Crystal  Symmetry  System  Method  Remark  (+1/0) charge transition level above the VBM [eV]
Al7YN8  Cm  N vacancy  ML-r2SCAN with HSE06 band edges  further charges may be stable  3.8
HfTi3O8  P-1  Cl on O's site  ML-r2SCAN with HSE06 band edges  further charges may be stable  3.5
Na4Y3NpS8  R-3m  Ti on Y's site  ML-r2SCAN with HSE06 band edges  further charges may be stable  1.0
Cs2F6RbSc  Fm-3m  vacancy on the fluorine sublattice (VF)  ML-r2SCAN with HSE06 band edges  further charges may be stable  6.9
GePRb3Se7  P-1  tin substituting for selenium (SnSe)  ML-r2SCAN+rVV10 with HSE06 band edges  further charges may be stable  1.0
cuprous oxide  Pn-3m  chromium substituting for copper (CrCu)  ML-DFT-r2SCAN  further charges may be stable  1.0
AgGaHg2S4  I-42m  lanthanum substituting for mercury (LaHg)  ML-r2SCAN with HSE06 band edges  further charges may be stable  1.2
Al5CsO10Ti  C2/m  chlorine substituting for oxygen (ClO)  ML-r2SCAN with HSE06 band edges  further charges may be stable  3.8